Machine-learning estimates, not calculations

When the In_Ge–Crᵢ complex in diamond-cubic Ge in Fd-3m is calculated with ML-HSE06 (remark: shallow levels aren't counted), the transition level above valence band (+1/0) is 0.41 eV.
When the Se_N–Sn_Si complex in β-Si₃N₄ is calculated with surrogate HSE06 (remark: shallow levels aren't counted), the transition level above valence band (+1/-1) is 3.19 eV.
When a vacancy of Al next to interstitial Cu in α-Al2O3 in R-3c is calculated with ML-HSE06 (remark: shallow levels aren't counted), the transition level above valence band (-1/-2) is 4.08 eV.
We ran ML-estimated HSE06 on the Ge_Si–Pt_Si complex in diamond cubic Si (remark: shallow levels aren't counted) and found that its transition level above valence band (+2/+1) is 0.01 eV.
When the Ag_Ti–In_Ti complex in anatase TiO₂ in I4₁/amd is calculated with ML-predicted HSE06 (remark: shallow levels aren't counted), the transition level above valence band (-1/-2) is 1.28 eV.
We ran surrogate HSE06 on the complex formed by a Mg substitutional on Al and interstitial vanadium in wurtzite AlN (remark: shallow levels aren't counted) and found that its transition level above valence band (0/-1) is 4.8 eV.
We ran estimated HSE06 on Mn on Zn's site next to interstitial C in zinc-blende ZnS in F-43m (remark: shallow levels aren't counted) and found that its transition level above valence band (+1/0) is 1.23 eV.
When the Fe_Hf–Zn_Hf complex in HfZrO₄ in Pc (ordered alloy structure) is calculated with ML-HSE06 (remark: shallow levels aren't counted), the transition level above valence band (+2/+1) is 0.42 eV.
We ran ML-HSE06 on the Cl_O–P_O complex in baddeleyite (ZrO₂) (remark: shallow levels aren't counted) and found that its transition level above valence band (+8/+6) is 1.23 eV.
When the C_O–C_O complex in argutite (GeO₂) is calculated with surrogate HSE06 (remark: shallow levels aren't counted), the transition level above valence band (+1/0) is 2.59 eV.
We ran ML-estimated HSE06 on the Al_Sn–S_O complex in tetragonal rutile SnO₂ (remark: shallow levels aren't counted) and found that its transition level above valence band (+3/+1) is 1.43 eV.
When the C_La–Oᵢ complex in hexagonal La₂O₃ is calculated with ML-HSE06 (remark: shallow levels aren't counted), the transition level above valence band (+3/+2) is 0.73 eV.